Machine-learning estimates, not calculations

[surrogate r2SCAN+rVV10] I4/mcm Ta2Si(101) on Pm-3m NdHg(100): ideal work of separation = 2.91 J/m²
[surrogate r2SCAN+rVV10] BP(100) [F-43m] with a CuSbS2(001) [Pnma] overlayer: ideal work of separation = 1.57 J/m²
[surrogate r2SCAN+rVV10] AgScO2(11-20) [R-3m] with a VN(100) [Fm-3m] overlayer (remark: this method failed a lab check: work of separation): ideal work of separation = 1.22 J/m²
[surrogate r2SCAN+rVV10] AlInN2(110) [Pmc2_1] [wurtzite (10-10)] with a Cr3C2(001) [Pnma] overlayer (remark: this method failed a lab check: work of separation): ideal work of separation = 3 J/m²
[surrogate r2SCAN+rVV10] LaNbO4(010) [C2/c] with a Si3Ge(112) [P-4m2] [diamond structure (110)] overlayer: ideal work of separation = 0.76 J/m²
[surrogate r2SCAN+rVV10] As2Se3(010) [P2_1/c] with a NiAs(10-10) [P6_3/mmc] overlayer (remark: this method failed a lab check: work of separation): ideal work of separation = 0.3 J/m²
[surrogate r2SCAN+rVV10] Y2BiO2(001) [I4/mmm] with a LaSn3(100) [Pm-3m] overlayer: ideal work of separation = 2.22 J/m²
[surrogate r2SCAN+rVV10] Hf2Ge(211) [I4/mcm] with a Ta2Se(001) [P4/nmm] overlayer: ideal work of separation = 1.08 J/m²
[surrogate r2SCAN+rVV10] I4/m Ba2CaWO6(110) on P4/nmm BaZrN2(001): ideal work of separation = 2.35 J/m²
[surrogate r2SCAN+rVV10] YSi2(11-20) [P6/mmm] with a Ni(111) [Fm-3m] overlayer: ideal work of separation = 3.36 J/m²
[surrogate r2SCAN+rVV10] Ag(110) [Fm-3m] with a CuAu3(111) [Pm-3m] overlayer: ideal work of separation = 2.18 J/m²
[surrogate r2SCAN+rVV10] film of Cr(110) on LaOCl(001) (matlockite structure) (remark: this method failed a lab check: a work of adhesion's change between two substrates): ideal work of separation = 0.74 J/m²
[surrogate r2SCAN+rVV10] TiPtGe(110) [F-43m] with a SrHfO3(001) [Pnma] overlayer: ideal work of separation = 2.64 J/m²
[surrogate r2SCAN+rVV10] Ca2ZnN2(001) [I4/mmm] with a SiO2(001) [I-42d] overlayer: ideal work of separation = 2.74 J/m²
[surrogate r2SCAN+rVV10] Nb(110) [Im-3m] with a FeAl3Si2(001) [Pbcn] overlayer: ideal work of separation = 3.96 J/m²
[surrogate r2SCAN+rVV10] LuIr2(100) [Fd-3m] with a HfSi(110) [Pnma] overlayer: ideal work of separation = 3.97 J/m²
[surrogate r2SCAN+rVV10] film of Ir(111) on MgO(110) (rock salt structure) (remark: this method failed a lab check: a work of adhesion's change between two substrates): ideal work of separation = 2.16 J/m²
[surrogate r2SCAN+rVV10] SrN6(001) [Fddd] with a HfTe3(001) [P2_1/m] overlayer (remark: this method failed a lab check: work of separation): ideal work of separation = 0.19 J/m²
[surrogate r2SCAN+rVV10] Si2CN4(100) [Aea2] with a Cs2P3(001) [Fmmm] overlayer: ideal work of separation = 0.3 J/m²
[surrogate r2SCAN+rVV10] PtSi(011) [Pnma] with a CoPt(101) [P4/mmm] overlayer: ideal work of separation = 3.08 J/m²
[surrogate r2SCAN+rVV10] R-3m MoB2(01-12) on Fm-3m Co(111): ideal work of separation = 3.58 J/m²
[surrogate r2SCAN+rVV10] Na2O(110) [Fm-3m] with a WC(10-10) [P-6m2] overlayer (remark: this method failed a lab check: work of separation): ideal work of separation = 1.33 J/m²
[surrogate r2SCAN+rVV10] NbRu(101) [P4/mmm] with a Hf2Si(101) [I4/mcm] overlayer: ideal work of separation = 4.28 J/m²
[surrogate r2SCAN+rVV10] F-43m CdSe(110) on I-42m Cu2ZnSiTe4(110): ideal work of separation = 0.65 J/m²
[surrogate r2SCAN+rVV10] LaCd(110) [Pm-3m] with a Ti2N(111) [P4_2/mnm] overlayer: ideal work of separation = 2.51 J/m²
[surrogate r2SCAN+rVV10] Pd2Si(0001) [P-62m] with a HfB2(0001) [P6/mmm] overlayer: ideal work of separation = 4.69 J/m²
[surrogate r2SCAN+rVV10] R-3m CuAlO2(01-12) on Fm-3m SrO(100): ideal work of separation = 0.76 J/m²
[surrogate r2SCAN+rVV10] SrRuO3(100) [Pnma] with a LaRh2(110) [Fd-3m] overlayer: ideal work of separation = 3.48 J/m²
[surrogate r2SCAN+rVV10] CoPt(101) [P4/mmm] with a Ti2GaN(0001) [P6_3/mmc] overlayer: ideal work of separation = 5.39 J/m²
[surrogate r2SCAN+rVV10] ZnGeO3(0001) [R-3] with a TaNi3(100) [Pmmn] overlayer (remark: this method failed a lab check: work of separation): ideal work of separation = 1.78 J/m²
[surrogate r2SCAN+rVV10] Pd4Se(100) [P-42_1c] with a MnSb(10-10) [P6_3/mmc] overlayer: ideal work of separation = 2.71 J/m²
[surrogate r2SCAN+rVV10] Fm-3m DyH2(110) on P21/m PbTi3O7(100) (remark: this method failed a lab check: work of separation): ideal work of separation = 1.63 J/m²